Machine-learning estimates, not calculations

C (Fd-3m, No. 227), defect pair of Si at a substitutional site and an interstitial Li atom by ML-estimated HSE (remark: shallow levels aren't counted) -> (0/−1) defect level above the top of the valence band 4.41 eV
monoclinic HfO<sub>2</sub>, defect pair of an interstitial Fe atom and an O interstitial by surrogate HSE (remark: shallow levels aren't counted) -> (+1/0) defect level above the top of the valence band 2.33 eV
bixbyite In<sub>2</sub>O<sub>3</sub>, defect pair of a W-for-In substitution and a missing O atom by ML-estimated HSE (remark: shallow levels aren't counted) -> (+5/+3) defect level above the top of the valence band 1.75 eV
argutite (GeO<sub>2</sub>), defect pair of a C-for-O substitution and an interstitial H atom by ML-HSE (remark: shallow levels aren't counted) -> (+1/0) defect level above the top of the valence band 1.64 eV
α-Al<sub>2</sub>O<sub>3</sub>, defect pair of a F-for-O substitution and an interstitial Na atom by estimated HSE (remark: shallow levels aren't counted) -> (+2/0) defect level above the top of the valence band 6.62 eV
Al1 N1, defect pair of a Nb-for-Al substitution and an interstitial Li atom by estimated HSE (remark: shallow levels aren't counted) -> (+2/+1) defect level above the top of the valence band 3.11 eV
2H-WSe2 (P63/mmc), Be on W's site next to Re on W's site by surrogate HSE (remark: shallow levels aren't counted) -> (−2/−3) defect level above the top of the valence band 1 eV
low quartz (SiO<sub>2</sub>), defect pair of a Ga-for-Si substitution and an interstitial H atom by ML-estimated HSE (remark: shallow levels aren't counted) -> (0/−2) defect level above the top of the valence band 6.44 eV